{"compound": "Sm₂GaTe", "space_group": "Fm3̄m", "system": "(110) face", "method": "ML-DFT (r2SCAN)", "work function [eV]": 3.43}
{"compound": "Ra2Se", "space_group": "P-3m1", "system": "(01-12) surface", "method": "ML-r2SCAN+D4", "work function [eV]": 2.13}
{"compound": "Ba₂AlGe₃", "space_group": "Fmmm", "system": "(101) face", "method": "ML-DFT (r2SCAN)", "work function [eV]": 3.08}
{"compound": "Mg₂Zn", "space_group": "Ibam", "system": "(010) face", "method": "ML-DFT (r2SCAN)", "work function [eV]": 3.74}
{"compound": "Pt₃Zn₈", "space_group": "C2/m", "system": "(201) face", "method": "ML-DFT (r2SCAN)", "work function [eV]": 4.47}
{"compound": "Y₄RhAl₁₂", "space_group": "Im3̄m", "system": "(110) face", "method": "ML-DFT (r2SCAN)", "work function [eV]": 3.91}
{"compound": "Y₇MgSc₄Cd₇Pt₇", "space_group": "P4̄", "system": "(110) face", "method": "ML-DFT (r2SCAN)", "work function [eV]": 3.49}
{"compound": "Tb₂MnFe₃", "space_group": "R3̄m", "system": "(101̄1) face", "method": "ML-DFT (r2SCAN)", "work function [eV]": 2.74}
{"compound": "Ca₇AlNi₁₄Ag₂", "space_group": "P2", "system": "(100) face", "method": "ML-r2SCAN+rVV10", "work function [eV]": 3.27}
{"compound": "Sm₃Zr₃Rh₂", "space_group": "P6̄2m", "system": "(101̄0) face", "method": "ML-DFT (r2SCAN)", "work function [eV]": 3.03}
{"compound": "Sc₃PdCo₄", "space_group": "R3̄m", "system": "(112̄3) face", "method": "ML-DFT (r2SCAN)", "work function [eV]": 3.62}
{"compound": "Li2MgFe4Sb4", "space_group": "I4/mmm", "system": "(001) surface", "method": "ML-DFT (r2SCAN)", "work function [eV]": 3.36}
{"compound": "Pd₂GaAu₃", "space_group": "Pcca", "system": "(111) face", "method": "ML-DFT (r2SCAN)", "work function [eV]": 4.84}
{"compound": "Sn₂Pt", "space_group": "I4₁/amd", "system": "(116) face", "method": "ML-r2SCAN+rVV10", "work function [eV]": 4.44}
{"compound": "Mn₃Co₂Si₃", "space_group": "P6₃/mcm", "system": "(101̄0) face", "method": "ML-DFT (r2SCAN)", "work function [eV]": 4.85}
{"compound": "ZrFe₂Al₃", "space_group": "Cmmm", "system": "(131) face", "method": "ML-DFT-PBEsol", "work function [eV]": 4.38}